Estimated by a model fitted to DFT

Compound & Theory & Work of separation (WoS) [J/m²] \\
\hline
ScSe (100) (Fm-3m) grown on TaO2 (100) (P4_2/mnm) & estimated r2SCAN+rVV10 & 1.39 \\